Surrogate-model predictions

Q: What does ML-predicted HSE06 give for a vacancy of O next to interstitial N in monoclinic HfO2 [P21/c] (remark: shallow levels aren't counted)?
A: The transition level above valence band (+3/+1) is 1.59 eV.